Learned estimates of DFT results:

| Compound | Symmetry | System | Theory | WF [eV] |
|---|---|---|---|---|
| AlCa4Ge4 (001) surface | C2/c, monoclinic | - | ML-r²SCAN | 3.2 |
| InIrNSr2 (001) surface | P4/mmm, tetragonal | - | ML-r²SCAN | 3.1 |
| ErGeZr (101) surface | P4/nmm, tetragonal | - | ML-r²SCAN | 3.5 |
| AlGaSr2 (10-10) surface | P63/mmc, hexagonal | - | ML-r²SCAN+rVV10 | 2.7 |
| yttrium monoantimonide (100) surface | P21/m, monoclinic | - | ML-LDA | 4.3 |
| Fe2PdPt8 (10-1) surface | C2/m, monoclinic | - | ML-r²SCAN | 5.1 |
| Mg2AuZn3 | R-3m | (10-11) surface | ML-r²SCAN | 3.8 |
| FePd9Ti2 (001) surface | P4/mmm, tetragonal | - | ML-GGA-PBEsol | 4.7 |